# Approximate values from a learned model (not simulated directly)

Task: estimate the ML-DFT-r2SCAN result for Ba₂CdTeSe₂ in Cmc2₁, #36.
Answer: κL (avg., isotopically pure, 300 K, r2SCAN-BTE) 1.19 W/m-K

Task: estimate the ML-r²SCAN+rVV10 with HSE06 band edges result for Pca21 PtGeSe(010) on Pm-3m RbMnF3(100).
Answer: valence band discontinuity ΔEv (positive if higher in PtGeSe) 0.76 eV

Task: estimate the ML-DFT-HSE06 result for Ru₁₁BrClO₄₇(122̄) surface in P1, #1 (from the bulk band edges).
Answer: IP 8.65 eV

Q: What does ML-DFT-r2SCAN give for Zn₃InCoTcAg₂(210) surface in Pm, #6?
A: The surface formation energy is 1.12 J/m².

Q: What does ML-r²SCAN+rVV10 give for CuAl(001)/Zn₃P₂(100), lattice match 2 (remark: this method failed a lab check)?
A: The work of separation per unit area is 1.79 J/m².

Task: estimate the ML-DFT-r2SCAN result for Ca₅MgO₆ (calcium magnesium oxide) in C2/m, #12.
Answer: high-frequency relative permittivity 3.49

Q: What does ML-DFT-HSE06 give for antisite S on the In sublattice (S_In) in AgInS₂ (silver indium sulfide) in I4̄2d, #122 (remark: further charges may be stable)?
A: The E(+/0) - E_VBM is 0.40 eV.

Q: What does ML-r²SCAN+rVV10 give for amorphous Ni55Ba23Si22 oxide (remark: a learned potential made the glass)?
A: The formation energy per atom (E_form) is -2.40 eV per atom.

Task: estimate the ML model of a dielectric-dependent hybrid+SOC result for the Sr₀.₅Ca₀.₅Zr₀.₇₅Ti₀.₂₅O₃/K₀.₅Na₀.₅TaO₃ heterojunction, pseudomorphic on K₀.₅Ag₀.₅NbO₃(001) (remark: this method failed a lab check).
Answer: conduction band discontinuity ΔEc (positive if higher in K₀.₅Na₀.₅TaO₃) -0.83 eV

Task: estimate the ML-DFT-r2SCAN result for the (100) face of PbTiO₃ (lead titanium oxide) in P2₁/m, #11 (from the bulk band edges).
Answer: IP 5.28 eV

Q: What does ML-r²SCAN+rVV10 give for K5Li4ErBr6F6 in P21?
A: The K0 is 25.4 GPa.

Q: What does ML-DFT-HSE06 give for non-crystalline Si₂₆.₆Al₁₁Ti₁.₆O₃₇.₁N₂₃.₇ (remark: a learned potential made the glass)?
A: The estimated Eg (with band tails) is 3.48 eV.